1. RbPaP2 [R-3m]: ML-r2SCAN+rVV10 hole mass 1.56 m_e
2. C7H6N4O4 [P-1]: ML-r2SCAN+rVV10, averaged at 300 K mean hole mass 7.1 mₑ
3. AgH4AtO6·H2O [P-1, No. 2]: ML-r2SCAN+rVV10 hole mass 6.2 m_e
4. B6AsPS6 [Cm, No. 8], carriers: holes: ML-HSE06 with spin-orbit coupling where it matters, averaged at 300 K, over all directions mean hole mass in HSE06 0.54 mₑ
5. W4NiRe2AlMgO17 [Pnma, No. 62]: ML-r2SCAN+U hole mass 5.0 m_e
6. PdCu2Cl6 [R-3, No. 148]: ML-r2SCAN+rVV10 hole mass 5.0 m_e
7. Zn2LaPN4 [I-42m, No. 121]: ML-DFT (r2SCAN) hole mass 0.85 m_e
8. Mn7Li9O16 [Pm, No. 6]: ML-r2SCAN+U hole mass 8.8 m_e
9. Ba3Fe2S5Te [P4/mmm]: ML-DFT (r2SCAN) hole mass 0.74 m_e
10. CuGaAlMnO6 [P2_1/c, No. 14]: ML-r2SCAN+rVV10, averaged at 300 K mean hole mass 5.7 mₑ
11. tin(IV) selenite [P-3, No. 147]: ML-r2SCAN+rVV10 hole mass 3.6 m_e
12. cesium hexachloroniobate(V) [C2/c, No. 15]: ML-r2SCAN+rVV10 hole mass 6.6 m_e
13. AgCs3Cl4 [Pmn2_1, No. 31]: ML-DFT (r2SCAN) hole mass 5.9 m_e
14. NaK4H5 [R-3m, No. 166]: ML-DFT (r2SCAN) hole mass 3.13 m_e
15. C14H18Br4O4 [P21/c]: ML-r2SCAN+rVV10 hole mass 6.7 m_e
16. Cs2AgLaBr6 [Fm-3m]: ML-r2SCAN+rVV10 hole mass 0.96 m_e
17. Ga2SePo [P-3m1]: ML-r2SCAN+rVV10 hole mass 0.283 m_e
18. N8H8Ga2 [P2_1/c, No. 14]: ML-r2SCAN+rVV10 hole mass 4.5 m_e
19. Co2SrRbBr8 [P1, No. 1]: ML-r2SCAN+U+rVV10 hole mass 9.9 m_e
20. Co2ZnSe4 [Fd-3m, No. 227]: ML-r2SCAN+rVV10 hole mass 2.16 m_e
21. Li2CeSe3 [C2/c]: ML-DFT (r2SCAN) hole mass 1.48 m_e
22. RaCrP2O8 [C2/m, No. 12]: ML-r2SCAN+U hole mass 3.4 m_e
23. Rb3Sr2PuO6 [C2/m]: ML-DFT (r2SCAN) hole mass 15.4 m_e
24. Tl3KCs5Cl13 [P-1, No. 2]: ML-r2SCAN+rVV10 hole mass 2.67 m_e
25. Bi2Pa3YCa2O14 [P2_1/c, No. 14]: ML-DFT (r2SCAN) hole mass 1.78 m_e
26. GeRuO4 [P6_522, No. 179]: ML-DFT (r2SCAN) hole mass 2.41 m_e
27. SnCsTe2 [C2/m, No. 12]: ML-DFT (r2SCAN) hole mass 0.94 m_e
28. C6H6BClO2 [P2_12_12, No. 18]: ML-r2SCAN+rVV10 hole mass 5.9 m_e
29. Os3Sr2O8 [C2/m, No. 12]: ML-DFT (r2SCAN) hole mass 4.7 m_e
30. CrAlBa2Se5 [Aea2, No. 41]: ML-r2SCAN+rVV10 hole mass 1.95 m_e
31. Cs8As3SeN9O8F4 [C2/m]: ML-r2SCAN+rVV10 hole mass 11.0 m_e
32. S6H9ClN2 [P-1, No. 2]: ML-r2SCAN+rVV10 hole mass 5.1 m_e